Machine-learning estimates for possibly hypothetical materials (not first-principles results)

Ge6Ni7Al16 [Fm-3m] by ML-r2SCAN → plasma frequency 3.18 eV
RhAuBe2 [Fm-3m] by ML-r2SCAN → plasma frequency 6.97 eV
Sr3Ni2Al7 [R-3m] by ML-r2SCAN → plasma frequency 4.03 eV
Sr3Mg2Zn7 [R-3m] by ML-r2SCAN → plasma frequency 4.65 eV
YPdSc [Cmcm] by ML-r2SCAN → plasma frequency 2.92 eV
Sc4GeN3 [P63/mmc] by ML-r2SCAN → plasma frequency 3.47 eV
Sr2Ca2LaCdN3 [R3m] by ML-r2SCAN+rVV10 → plasma frequency 2.13 eV
Ca2PtSc3Al4 [P-4m2] by ML-r2SCAN → plasma frequency 2.85 eV